Estimates for ideal, clean interfaces

{"formula": "R-3m PtCoO2(0001) on P63/mmc Tm(0001)", "xc": "ML-r2SCAN+rVV10", "work of separation W_sep [J/m²]": 6.7}
{"formula": "trigonal Ag2F(01-11)/SiO2(100) [I-42d] interface", "xc": "ML-r2SCAN+rVV10", "remark": "this method failed a lab check: work of separation", "work of separation W_sep [J/m²]": 1.59}